* amorphous Sc15.7Al13.8Lu6.3Si3.5O60.7: ML-r²SCAN+rVV10 (remark: a learned potential made the glass) density (d) 4.44 g/cc
* amorphous tin zinc gallium aluminum oxide (Zn/(Sn+Zn+Ga+Al) = 0.28, Ga/(Sn+Zn+Ga+Al) = 0.23, Al/(Sn+Zn+Ga+Al) = 0.2): ML-r²SCAN+rVV10 (remark: a learned potential made the glass) density (d) 5.45 g/cc
* NiFeSi glass (atomic ratio Ni:Fe:Si = 59:22:19): ML-r²SCAN (remark: a learned potential made the glass) density (d) 7.80 g/cc
* amorphous Al31.4Hf7.9Sr2.5O43.6N14.5: ML-r²SCAN+rVV10 (remark: a learned potential made the glass) density (d) 4.76 g/cc
* amorphous Mo36Se64: ML-r²SCAN+rVV10 (remark: a learned potential made the glass) density (d) 5.69 g/cc
* amorphous InGeAsTe (atomic ratio In:Ge:As:Te = 11:8:38:43): ML-r²SCAN+rVV10 (remark: a learned potential made the glass) density (d) 5.40 g/cc
* amorphous Y25.4Ti7.3La5.8O61.5: ML-r²SCAN+rVV10 (remark: a learned potential made the glass) density (d) 5.15 g/cc
* amorphous Zn37Zr8.7O54.3: ML-r²SCAN+rVV10 (remark: a learned potential made the glass) density (d) 5.52 g/cc
* amorphous Al58B24Zr18 oxide: ML-r²SCAN+rVV10 (remark: a learned potential made the glass) density (d) 3.45 g/cc
* NiNb glass (atomic ratio Ni:Nb = 88:12): ML-r²SCAN (remark: a learned potential made the glass) density (d) 9.07 g/cc
* amorphous GeSbTe (atomic ratio Ge:Sb:Te = 27:15:58): ML-r²SCAN+rVV10 (remark: a learned potential made the glass) density (d) 5.67 g/cc
* amorphous Co70Ba25B5 oxynitride with 25% N: ML-r²SCAN+rVV10 (remark: a learned potential made the glass) density (d) 5.31 g/cc